Within ML-DD-RSH-CAM, hydrogen in an interstitial position in alumotantite (aluminum orthotantalate) (remark: further charges may be stable) is found to have a transition level above valence band (+1/0) of 5.37 eV. Within ML-r2SCAN, zirconium pyrovanadate [R-3] is found to have a static permittivity of 16.0.